Q: What does an ML model of a learned potential give for non-crystalline silicon tantalum scandium oxynitride (Si₀.₈₄Ta₀.₀₉Sc₀.₀₇O₁.₄₆₂N₀.₃₆₅)?
A: The density is 3.00 g/cm³.

Q: What does ML-r²SCAN give for tetragonal Zn₂RhIn intermetallic (space group P4/mmm, no. 123)?
A: The formation energy is -0.26 eV per atom.

Q: What does ML-r²SCAN with HSE06 band edges give for the 4H-SiC(0001)/niobium monoboride interface (remark: this method failed a lab check)?
A: The electron barrier is 1.31 eV.

Task: estimate the ML-r²SCAN result for a (001)-oriented surface of monoclinic uranium tungsten silicide U₂W₃Si₄ (space group P2₁/c, no. 14).
Answer: work function 3.66 eV